- Pt(111) on Ru-ended RuSi(111) (caesium chloride structure): ML-r2SCAN+rVV10 (remark: this method failed a lab check) W_sep 4.0 J m-2